Learned estimates of DFT results for known or invented materials (not simulated directly)

the PtGe₂/AlGaN₂(101̄0) interface was studied in ML-r2SCAN, where its specific interfacial energy equals 1.62 J/m^2. Within ML-r2SCAN, the NbO/ZnSe(001) interface is found to have a specific interfacial energy of -0.83 J/m^2. Within ML-r2SCAN, the NiAs₂/AlN(0001̄) interface is found to have a specific interfacial energy of 2.20 J/m^2. Within ML-r2SCAN, Y5Ge3 on GaAs(110) is found to have a specific interfacial energy of -0.86 J/m^2. the YRh/Si(110) interface was studied in ML-r2SCAN, where its specific interfacial energy equals -0.28 J/m^2. TiAl3 on InAs(001) was studied in ML-r2SCAN, where its specific interfacial energy equals 0.89 J/m^2. Within ML-r2SCAN, the Ru₂Si/ZnTe(110) interface is found to have a specific interfacial energy of 1.32 J/m^2. PdCu on Si(001), with segregated C was studied in ML-r2SCAN, where its specific interfacial energy equals -0.53 J/m^2. the WRh₃/ZnTe(110) interface was studied in ML-r2SCAN, where its specific interfacial energy equals 1.13 J/m^2. the RhTe₂/GaAs(100) interface was studied in ML-r2SCAN, where its specific interfacial energy equals 0.71 J/m^2. the PdIn/Si(110) interface, with interfacial W was studied in ML-r2SCAN, where its specific interfacial energy equals 0.97 J/m^2. Within ML-r2SCAN, the Mo₂N/GaN(0001) interface is found to have a specific interfacial energy of 1.32 J/m^2. Sc3In on CdTe(001) was studied in ML-r2SCAN, where its specific interfacial energy equals -0.74 J/m^2. Within ML-r2SCAN, TiCu2Al on BAs(001) is found to have a specific interfacial energy of 1.09 J/m^2. the Mo₃Os/CdTe(001) interface was studied in ML-r2SCAN, where its specific interfacial energy equals 1.51 J/m^2. Within ML-r2SCAN, the Ti₃Cu₄/6H-SiC(0001̄) interface is found to have a specific interfacial energy of 1.04 J/m^2. the Ca/InAlP₂(001) interface was studied in ML-r2SCAN, where its specific interfacial energy equals -2.73 J/m^2. Within ML-r2SCAN, the PdSb/GaAs(100) interface is found to have a specific interfacial energy of 0.80 J/m^2. the MoIr₃/BeTe(001) interface was studied in ML-r2SCAN, where its specific interfacial energy equals 1.62 J/m^2. Within ML-r2SCAN, the LaB₆/Si(100) interface is found to have a specific interfacial energy of 1.59 J/m^2. Within ML-r2SCAN, the Hf₃Si₂/AlGaN₂(0001̄) interface is found to have a specific interfacial energy of 0.10 J/m^2. the PdGa/ZnO(0001) interface was studied in ML-r2SCAN, where its specific interfacial energy equals 1.28 J/m^2. Pt7Cu on α-Ga2O3(0001) was studied in ML-r2SCAN, where its specific interfacial energy equals 1.73 J/m^2. TiTe on SiGe(001) was studied in ML-r2SCAN, where its specific interfacial energy equals 0.62 J/m^2.